{"compound": "Ge₁₂O₃N₁₄", "space_group": "Cm, no. 8", "method": "ML-r²SCAN+rVV10", "hole mass [m_e]": 2.96}